Values estimated by a neural network for materials that may not exist (not calculations)

HfIr3 on top of Si (100), with Pd segregation
functional: ML-r2SCAN
interfacial energy σ: -0.15 J m⁻²

PdTe on Si(111)
functional: ML-r2SCAN
interfacial energy σ: 0.09 J m⁻²

Pd2Ge on InGaP2(001)
functional: ML-r2SCAN
interfacial energy σ: 0.78 J m⁻²

Pb on top of O-terminated diamond (100)
functional: ML-r2SCAN
interfacial energy σ: -1.76 J m⁻²

K on top of InAs (100)
functional: ML-r2SCAN
interfacial energy σ: -0.55 J m⁻²

ScPt3 on GaAs(001)
functional: ML-r2SCAN
interfacial energy σ: 0.56 J m⁻²

VPt on AlGaAs2(001)
functional: ML-r2SCAN
interfacial energy σ: 0.85 J m⁻²

Y5Ge3 on top of InAlAs2 (110)
functional: ML-r2SCAN
interfacial energy σ: -0.72 J m⁻²

Mg2Au on GaN(0001)
functional: ML-r2SCAN
interfacial energy σ: 1.09 J m⁻²

Co on top of Si (100)
functional: ML-r2SCAN
interfacial energy σ: 0.72 J m⁻²

W5Si3 on top of β-Ga2O3 (100)
functional: ML-r2SCAN
interfacial energy σ: 1.36 J m⁻²

TaS2 on top of GaSb (110)
functional: ML-r2SCAN
interfacial energy σ: 0.28 J m⁻²

YAs on top of AlGaN2 (000-1)
functional: ML-r2SCAN
interfacial energy σ: 1.70 J m⁻²

Ta5As4 on top of Si (111)
functional: ML-r2SCAN
interfacial energy σ: 1.14 J m⁻²

ErSi on top of BeTe (001)
functional: ML-r2SCAN
interfacial energy σ: -0.08 J m⁻²

RhGa on InAs(001)
functional: ML-r2SCAN
interfacial energy σ: 0.93 J m⁻²

TiNi on top of 3C-SiC (100)
functional: ML-r2SCAN
interfacial energy σ: 1.28 J m⁻²

Nb3Ir on top of GaN (10-10)
functional: ML-r2SCAN
interfacial energy σ: 1.49 J m⁻²

ZrN on top of InP (110)
functional: ML-r2SCAN
interfacial energy σ: 1.48 J m⁻²

Rh2Ge on top of diamond (100)
functional: ML-r2SCAN
interfacial energy σ: 4.23 J m⁻²

PtCoO2 on top of AlGaAs2 (001)
functional: ML-r2SCAN
interfacial energy σ: -3.23 J m⁻²

ScGa2 on CdZnTe2(001)
functional: ML-r2SCAN
interfacial energy σ: 0.22 J m⁻²

ScZn on top of β-Ga2O3 (001)
functional: ML-r2SCAN
interfacial energy σ: -3.82 J m⁻²

Ta2Se on GaN(10-10)
functional: ML-r2SCAN
interfacial energy σ: 0.88 J m⁻²